{"compound": "LiZn2GaO4", "space_group": "I-42m", "method": "ML-HSE", "estimated energy band gap [eV]": 3.56}
{"compound": "ZrSiSe/monolayer InSe contact", "method": "ML-r²SCAN+rVV10", "ideal work of separation (unrelaxed) [J m⁻²]": 0.28}
{"compound": "triclinic Ag(SbF6)2", "space_group": "P-1", "method": "ML-r²SCAN+rVV10 and HSE06", "optical permittivity ε_opt": 2.28}
{"compound": "monoclinic Ni2IrInB", "space_group": "Pm", "method": "ML-r²SCAN", "bare plasma frequency ωpl [eV]": 3.82}
{"compound": "rhombohedral CrAsO3", "space_group": "R-3", "method": "ML-r²SCAN+D4", "isotopically pure average lattice thermal conductivity at 300 K (r2SCAN, BTE) [W m⁻¹ K⁻¹]": 31.3}
{"compound": "Ti8N11", "space_group": "C2/m", "method": "ML-HSE", "estimated energy band gap [eV]": 0.00}
{"compound": "monoclinic YHf2Ge2BiO11", "space_group": "C2/m", "system": "single Bi ↔ Hf site swap, charge: 0", "method": "ML-r²SCAN", "site-exchange energy for two neighboring atoms [eV]": 1.48}
{"compound": "Re(0001) on TiAl-ended Ti3AlN(001) (antiperovskite structure)", "method": "ML-r²SCAN+rVV10", "remark": "this method failed a lab check", "work of separation [J m⁻²]": 4.09}